Estimated by a model fitted to DFT

crystal & theory & work of separation per unit area [J/m²] \\
\hline
tetragonal SrNb4O6 (001) grown on hexagonal Zr (0001) & ML-r2SCAN+rVV10 & 2.28 \\